These notes report only estimates from a machine-learned model of what the named methods would give, not calculations or measurements. Some random noise has been added.

This section concerns Al on Ga's site next to Cl on N's site in wurtzite GaN (P63mc), whose binding energy (positive if they attract) (between neutral defects) in surrogate hybrid DFT (HSE06) is 1.0 eV.
According to surrogate hybrid DFT (HSE06), the binding energy of the complex (energy cost of separating the pair) for neutral pair from neutral constituents for a complex of Si substituting for O and Zn in an interstitial position (Si_O–Znᵢ) in α-quartz germanium(IV) oxide (P3₁21) equals 2.09 eV.
System: platinum at an interstitial site adjacent to a vacant oxygen site in cubic Y2O3 (Ia-3); functional: surrogate hybrid DFT (HSE06); association energy for neutral defects (positive means attraction): 4.1 eV.
For a system consisting of a pair made of a vacant O site and a Ru atom occupying a Zr lattice site in zircon (ZrSiO4), the surrogate hybrid DFT (HSE06) complex binding energy (neutral defects, isolated defects minus complex) is 3.54 eV.
The Eb (neutral pair from neutral constituents, positive = bound) for a complex of a C-for-O substitution and a B-for-Ge substitution (CO–BGe) in rutile GeO2 (P42/mnm, No. 136), according to surrogate hybrid DFT (HSE06), is 2.92 eV.
As for the C adatom with Bi on the S sublattice as its nearest neighbour in molybdenum disulfide monolayer, the defect binding energy (pair and separate parts all uncharged, positive means bound) with surrogate hybrid DFT (HSE06) comes out at 0.00 eV.
Result for a pair made of interstitial F and a La-for-Si substitution in zircon-type hafnium silicate, surrogate hybrid DFT (HSE06) level, binding energy (positive if they attract) (between neutral defects): 1.4 eV.
In the surrogate hybrid DFT (HSE06) description of the V_La–Mo_Al center in rhombohedral perovskite LaAlO3, the pairing energy (neutral pair from neutral constituents, > 0 is attractive) is about 1.8 eV.
In the case of the Cu–Ru complex (Cu_i–Ru_i) in monoclinic hafnium oxide, the binding energy (positive if they attract) (between neutral defects) from surrogate hybrid DFT (HSE06) is -0.12 eV.
